Learned estimates of DFT results for possibly hypothetical materials:

At the ML-HSE06 hybrid DFT level, KFr₄F₅ (I4/m, #87) shows a predicted VBM–CBM gap of 6.38 eV.
At the ML-HSE06 hybrid DFT level, La3NiN2 (C2/m) shows a predicted VBM–CBM gap of 0.00 eV.
According to an ML model of an optimally tuned hybrid with spin-orbit coupling, Na₂KCsSe₂ (P4mm, #99) has a predicted VBM–CBM gap of 4.00 eV.
According to ML-HSE06 hybrid DFT, FrBa2Sn2F9 (R-3m) has a predicted VBM–CBM gap of 4.42 eV.
According to ML-HSE06 hybrid DFT, Ni₆La₆CaSe₄S₁₅ (P6̄c2, #188) has a predicted VBM–CBM gap of 0.12 eV.
According to ML-HSE06 hybrid DFT, Cu₄SiP₈ (I4₁/a, #88) has a predicted VBM–CBM gap of 1.89 eV.
According to ML-HSE06 hybrid DFT, Si₁₄H₂₀P₂O₄ (C2/c, #15) has a predicted VBM–CBM gap of 3.99 eV.
According to ML-HSE06 hybrid DFT, Co₄Si₁₂C₁₅ (I4̄3m, #217) has a predicted VBM–CBM gap of 0.92 eV.
According to ML-HSE06 hybrid DFT, Pb₃NaBaBrF₈ (P1̄, #2) has a predicted VBM–CBM gap of 4.87 eV.
According to ML-HSE06 hybrid DFT, KCuTiO2(O2) (C2/c) has a predicted VBM–CBM gap of 2.48 eV.
At the ML-DD-RSH-CAM with spin-orbit coupling level, BaGeP₂O₈ (P4̄, #81) shows a predicted VBM–CBM gap of 9.24 eV.
At the ML-HSE06 hybrid DFT level, GaZn₂AsN₄ (I4̄2m, #121) shows a predicted VBM–CBM gap of 2.55 eV.
According to ML-G0W0 with spin-orbit coupling, Ge₅Si₇As₂ (P3m1, #156) has a predicted VBM–CBM gap of 1.01 eV.
At the ML-HSE06 hybrid DFT level, Y16Mo15PoO48 (P-1) shows a predicted VBM–CBM gap of 1.90 eV.
According to ML-HSE06 hybrid DFT, Ba₂O₂F₂ (P6₃/mmc, #194) has a predicted VBM–CBM gap of 4.69 eV.
At the ML-G0W0 with spin-orbit coupling level, Na2HgI2 (C2/m) shows a predicted VBM–CBM gap of 3.99 eV.
According to ML-HSE06 hybrid DFT, Y₁₀Ge₃Te₇ (C2/m, #12) has a predicted VBM–CBM gap of 0.00 eV.
According to ML-HSE06 hybrid DFT, PbTeO₃ (R3̄, #148) has a predicted VBM–CBM gap of 3.65 eV.
At the ML-DD-r2SCANH with spin-orbit coupling level, GaMg₂CuSe₄ (I4̄2m, #121) shows a predicted VBM–CBM gap of 2.58 eV.
At the ML-HSE06 hybrid DFT level, LiAg3OF4 (Cmmm) shows a predicted VBM–CBM gap of 0.08 eV.
According to ML-HSE06 hybrid DFT, Am₄AsP₂N (Cmcm, #63) has a predicted VBM–CBM gap of 0.00 eV.
According to ML-HSE06 hybrid DFT, CuAu₆Y (C2/m, #12) has a predicted VBM–CBM gap of 0.00 eV.
According to ML-HSE06 hybrid DFT, GaMgCsTe₃ (Fmm2, #42) has a predicted VBM–CBM gap of 2.01 eV.
According to ML-HSEsol, Bi₈Ag₇RbK₈I₄₀ (C2, #5) has a predicted VBM–CBM gap of 2.39 eV.